Estimates, from a fitted model

# ML-estimated band gap E_g [eV]; ML-estimated ε_0; ML-estimated average volume per atom [Å³]; ML-estimated heat of formation [eV/atom]
As$_{0.2}$P$_{0.8}$S is 2.6 7.9 24.1 -0.21
Al$_{2}$Be$_{3}$Ge$_{6}$O$_{18}$ (No. 192) is 6.7 6.2 12.10 -2.5
Si0.95Sn0.05N0.98 is 3.4 9 12.23 -1.1
Al$_{0.14}$Ga$_{0.86}$P (aluminum gallium phosphide) is 2.3 11 20.3 -0.56
Al$_{3}$SeI$_{9}$O$_{29}$ is 4.2 10 14.47 -0.9
Ag$_{0.635}$Ga$_{0.62}$Ge$_{0.375}$Se$_{0.2}$S$_{1.8}$ is 2.6 9 21.9 -0.60
LiZnP0.28V0.72O4 (Pnma) is 3.2 9 11.39 -2.3
SiGeRu is 0.58 37 14.68 -0.40
Mg$_{2}$TeSe is 3.5 7.2 29.1 -1.3
V$_{3}$FeO$_{9}$ (vanadium iron oxide) is 1.7 12 13.87 -2.2
Sn0.37Mo0.63O2 is 0.8 19 11.46 -2.0
RhBr$_{3}$N$_{3}$F$_{9}$ (No. 11) is 2.7 3.8 17.59 -0.8
Te2Sb0.4AgBi0.6 is 0.24 79 29.2 -0.17
BBr$_{0.1}$Cl$_{1.9}$KO$_{3}$Zn$_{2}$ is 6.3 4.8 20.7 -2.1
Rb$_{4}$(ZrSe$_{5}$)$_{3}$ is 1.8 13 29.7 -1.1
Bi$_{0.02}$Sb$_{1.98}$Te$_{4}$Pb is 0.23 270 32.2 -0.20
KSiIO$_{6}$ is 4.2 6.5 14.03 -1.6
Ca$_{2}$Mn$_{2}$Sb$_{2}$O is 0.79 19 22.4 -1.3
Ba$_{3}$Ca$_{0.7}$Sr$_{0.3}$Sb$_{2}$S$_{9}$ is 2.1 15 27.5 -1.4
LiInSiSe$_{4}$ is 2.7 9 25.3 -0.8
Na$_{3}$YV$_{2}$O$_{8}$ (sodium yttrium vanadium oxide) is 3.6 9 13.94 -2.7
CoPrO$_{2}$ (cobalt praseodymium oxide) is 1.3 24 13.42 -2.5
Pb$_{5}$Hg$_{0.03}$Cd$_{0.97}$In$_{6}$Se$_{15}$ is 1.3 56 26.8 -0.57
B2W(CoO2)6 is 2.7 12 10.39 -1.8
Pd(CO$_{3}$)$_{2}$ (No. 14) is 2.0 5.9 12.46 -1.0
Cu$_{6}$Ti$_{6}$O$_{24}$H$_{12}$ is 2.8 13 9.37 -1.8
Mo0.53W0.47SCl3 is 1.6 6.0 24.3 -0.9
Gd$_{2}$Ti$_{2}$Se$_{3}$O$_{7}$ is 1.9 19 16.03 -2.7
CoCSeO is 2.0 7.2 18.38 -0.44
CaV$_{2}$TeO$_{8}$ is 2.7 15 13.94 -2.3
iridium iodide IrI2 is 1.7 8 30.3 -0.17
ZnRh$_{2}$Se$_{4}$ (zinc rhodium selenide) is 1.0 14 20.0 -0.58